Approximate values from a learned model for possibly hypothetical materials:

[ML-r2SCAN+rVV10] fcc Au(100)/rhombohedral CaPdF₆(011̄2) interface (remark: this method failed a lab check): work of separation W_sep = 0.67 J m-2
[ML-r2SCAN+U] Ni₁₇Fe₂K₂C₂O₃₂ (P2₁/c): formation energy per atom = -1.21 eV per atom
[ML-r2SCAN] amorphous BBaSiOx (B:Ba:Si = 56:26:18) (remark: a learned potential made the glass): total dielectric constant (electronic + ionic) = 7.43
[ML-r2SCAN+rVV10 and HSE06] Ra₃H₁₀Mn₂N₂Sb₂ (Cmc2₁): ε_s = 12.5
[ML-r2SCAN] Ru₂Ni₅Ga₂La₆ (P3m1): plasma frequency = 2.08 eV
[ML-r2SCAN] InPS4 (Cmcm), (001) surface: γ_surf = 0.15 J m-2
[ML-r2SCAN+rVV10] PaSr₂P₃ (C2/c): formation energy per atom = -1.38 eV per atom
[ML-r2SCAN+U] MoVMnBa₅O₁₁ (I4/m): effective mass of electrons = 2.21 m₀
[ML-r2SCAN+rVV10] amorphous Ge–Se–S (36 at.% Ge, 16 at.% Se and 48 at.% S) (remark: a learned potential made the glass): formation energy = -0.25 eV per atom
[ML-HSE06 with spin–orbit coupling] Zn₀.₅Cd₀.₅Se/AlAs, (001) orientation, at the in-plane lattice constant of InP (remark: this method failed a lab check): barrier height for holes going from the first layer to the second layer = -0.54 eV
[ML-r2SCAN+rVV10 with HSE06 band edges] cubic InAs(110) on an orthorhombic Cd₂GeAs₄(001) substrate: barrier height for holes going from the film to the substrate = -0.24 eV
[ML-r2SCAN] (101̄2) Au₂Y surface (P6/mmm): γ_surf = 1.08 J m-2